| Formula | Space group | Functional | Estimated E_gap with SO coupling [eV] |
|---|---|---|---|
| Sn3W2O9 | C2 | ML-hybrid DFT (HSE06) | 2.70 |